Approximate values from a learned model (not first-principles results).

According to ML-r2SCAN+rVV10, the (1 0 0) ordered Mg0.25Cd0.75Se surface (P-43m, cubic) has an ionization potential of 5.90 eV.

According to ML-r2SCAN+rVV10 with HSE06 band edges, the SrS2(112)/CrSBr(001) interface has a valence offset (film less substrate) of 1.40 eV.

At the ML-r2SCAN+rVV10 level, amorphous Al58Ti25Sn17 oxide (remark: a learned potential made the glass) shows a density of 4.11 g/cm³.

At the ML-HSE06+D3 level, SnSiSe4 (P-42c) shows a predicted band gap of 1.35 eV.

According to ML-r2SCAN, averaged at 300 K, over all directions, Zn6In2GaAg3S12 (P6322) has a mean hole mass of 1.24 mₑ.

At the ML-r²SCAN level, Tl12Ge5Mo2O20 (Ima2) shows a mean linear thermal expansion at 300 K of 14.7 ppm/K.

At the ML-r2SCAN+U level, Dy2Fe4Ni2Sb2P6O31 (Pmma) shows a hole mass of 6.5 m_e.

At the ML-HSE06 level, RbInV2O7 (P21/c) shows a predicted band gap of 4.66 eV.

At the ML-r2SCAN+rVV10 with HSE06 band edges level, Pmmn TaNi3(010) on Imma Zn2ZrO4(001) [spinel (100)] (remark: this method failed a lab check) shows an electron barrier of 0.79 eV.

At the ML-r²SCAN level, Sr3Mg2Zn2NiPd4 (Pmm2, orthorhombic) shows a resistivity at 300 K of 15.2 μΩ cm.

According to ML-r²SCAN, Sc4HfN4 (R-3m, rhombohedral) has an energy of formation of -1.92 eV per atom.

At the ML-r2SCAN+rVV10 with HSE06 band edges level, the HfB2(11-20)/LiTaO3(11-20) interface (remark: this method failed a lab check) shows an electron barrier of 1.17 eV.

At the ML-r2SCAN+rVV10 level, Na2Y2B2TeO10 (P21/c, monoclinic) shows an energy of formation of -2.68 eV per atom.

According to ML-HSE06 with spin–orbit coupling, the In0.25Al0.6875Ga0.0625P/InxAl1−xSb (x = 0.375) heterojunction, coherently strained to (110)-oriented CdS0.4375Se0.5625 (remark: this method failed a lab check) has a hole barrier from the first layer into the second of -1.13 eV.

At the ML-r2SCAN with HSE06 band edges level, a Ta2Ni/ZnO(0001) Schottky contact (remark: this method failed a lab check) shows an electron barrier of -0.76 eV.

According to ML-r2SCAN with HSE06 band edges, an O-on-F antisite in BaBe(CO3)F2 (P63/m, hexagonal) (remark: further charges may be stable) has a transition level above valence band (0/-1) of 3.31 eV.

According to ML-r2SCAN+rVV10, Sn(110)/AlInP2(100) [zincblende (110)] (remark: this method failed a lab check) has a work of separation of 1.06 J/m².

According to ML-r²SCAN, CdTaO4 (P21/c, monoclinic) has a predicted band gap of 1.28 eV.

According to ML-r2SCAN+rVV10 with HSE06 band edges, Pm-3n V3Sb(110) on Pmc21 ScAlN2(110) [wurtzite (10-10)] (remark: this method failed a lab check) has an electron barrier of 1.43 eV.

According to ML-r2SCANh, Na4CuAgP2 (C2/m, monoclinic) has an energy of formation of -0.44 eV per atom.

According to ML-r²SCAN, Zn25Te3Se12S10 (P-3, trigonal) has a predicted band gap of 1.25 eV.

According to ML-r2SCAN and r2SCAN+rVV10, Zn4Cd8NiHg2Se15 (P1, triclinic) has a static permittivity of 12.2.

At the ML-r2SCAN+rVV10 level, Pd(001) on VSi2(0001) (C40 structure) (remark: this method failed a lab check) shows a work of separation of 4.58 J/m².

According to an ML model of a learned potential, amorphous Si20.1Al15.8O64 has a density of 2.42 g/cm³.